Task: estimate the ML-r2SCAN+U shifted to the HSE06 gap result for Na3PuO4(OH)2 (Fdd2).
Answer: ideal solar cell efficiency for a 0.5 μm thick absorber with direct absorption only 0 %

Q: What does ML-r2SCAN+rVV10 shifted to the HSE06 gap give for Br₇FrGe₂Rb₂ (C2/m)?
A: The ideal solar cell efficiency for a 0.5 μm thick absorber with direct absorption only is 28 %.

Q: What does ML-r2SCAN shifted to the HSE06 gap give for CuF₈K₂ (I4/mmm)?
A: The ideal solar cell efficiency for a 0.5 μm thick absorber with direct absorption only is 5 %.

Q: What does ML-r2SCAN shifted to the HSE06 gap give for AmBaCCl₂N₂ (Cm)?
A: The ideal solar cell efficiency for a 0.5 μm thick absorber with direct absorption only is 9 %.

Q: What does ML-r2SCAN shifted to the HSE06 gap give for BaY2CaO5 (I4/mcm)?
A: The ideal solar cell efficiency for a 0.5 μm thick absorber with direct absorption only is 0 %.

Q: What does ML-r2SCAN+rVV10 shifted to the HSE06 gap give for Br₄GaI (C2/c)?
A: The ideal solar cell efficiency for a 0.5 μm thick absorber with direct absorption only is 4 %.

Task: estimate the ML-r2SCAN shifted to the HSE06 gap result for CsHf2O3N (P21/m).
Answer: ideal solar cell efficiency for a 0.5 μm thick absorber with direct absorption only 0 %

Task: estimate the ML-r2SCAN+rVV10 shifted to the HSE06 gap result for Cl₆KPa (C2/c).
Answer: ideal solar cell efficiency for a 0.5 μm thick absorber with direct absorption only 0 %

Task: estimate the ML-r2SCAN shifted to the HSE06 gap result for Sn2(CN2)3 (R3c).
Answer: ideal solar cell efficiency for a 0.5 μm thick absorber with direct absorption only 3 %

Q: What does ML-r2SCAN+rVV10 shifted to the HSE06 gap give for C₃H₁₉NLi₂O₁₂P₂ (P-1)?
A: The ideal solar cell efficiency for a 0.5 μm thick absorber with direct absorption only is 0 %.

Q: What does ML-r2SCAN+rVV10 shifted to the HSE06 gap give for C₁₀H₇F₃N₂O₂S (P-1)?
A: The ideal solar cell efficiency for a 0.5 μm thick absorber with direct absorption only is 1 %.

Task: estimate the ML-r2SCAN+U+rVV10 shifted to the HSE06 gap result for CeIn3Br6 (P21/c).
Answer: ideal solar cell efficiency for a 0.5 μm thick absorber with direct absorption only 1 %

Task: estimate the ML-r2SCAN+rVV10 shifted to the HSE06 gap result for Ag₂Cs₂Ga₂NpTe₇ (Pc).
Answer: ideal solar cell efficiency for a 0.5 μm thick absorber with direct absorption only 27 %

Q: What does ML-r2SCAN+rVV10 shifted to the HSE06 gap give for C₃₀H₃₀Er₂N₂O₁₆ (P-1)?
A: The ideal solar cell efficiency for a 0.5 μm thick absorber with direct absorption only is 0 %.

Q: What does ML-r2SCAN+U shifted to the HSE06 gap give for Cs2CeGdNb4O14 (P21/c)?
A: The ideal solar cell efficiency for a 0.5 μm thick absorber with direct absorption only is 3 %.

Task: estimate the ML-r2SCAN shifted to the HSE06 gap with spin–orbit coupling result for As₅Cs₂F₃₀Hg₅Tl₃ (Cm).
Answer: ideal solar cell efficiency for a 0.5 μm thick absorber with direct absorption only 1 %

Q: What does ML-r2SCAN shifted to the HSE06 gap give for BaCa₂MoN₄ (Pmn2₁)?
A: The ideal solar cell efficiency for a 0.5 μm thick absorber with direct absorption only is 1 %.

Q: What does ML-r2SCAN shifted to the HSE06 gap give for Gd7ScSi6O24 (R3)?
A: The ideal solar cell efficiency for a 0.5 μm thick absorber with direct absorption only is 0 %.

Q: What does ML-r2SCAN shifted to the HSE06 gap give for Ca₂O₁₂Si₄Sn (P2₁/m)?
A: The ideal solar cell efficiency for a 0.5 μm thick absorber with direct absorption only is 0 %.

Task: estimate the ML-r2SCAN+rVV10 shifted to the HSE06 gap result for C₉H₆N₂O₃ (P2₁/c).
Answer: ideal solar cell efficiency for a 0.5 μm thick absorber with direct absorption only 5 %

Task: estimate the ML-r2SCAN+U shifted to the HSE06 gap result for Fe₁₀Li₆Na₉O₃₀Pt₅ (C2/m).
Answer: ideal solar cell efficiency for a 0.5 μm thick absorber with direct absorption only 19 %

Task: estimate the ML-r2SCAN shifted to the HSE06 gap result for Ca₆O₁₅Pd₅ (C2).
Answer: ideal solar cell efficiency for a 0.5 μm thick absorber with direct absorption only 10 %

Task: estimate the ML-r2SCAN+U shifted to the HSE06 gap result for O₁₅V₁₀Y (Cmce).
Answer: ideal solar cell efficiency for a 0.5 μm thick absorber with direct absorption only 29 %

Task: estimate the ML-r2SCAN shifted to the HSE06 gap with spin–orbit coupling result for AsCs₂I₆Tl (Fm-3m).
Answer: ideal solar cell efficiency for a 0.5 μm thick absorber with direct absorption only 18 %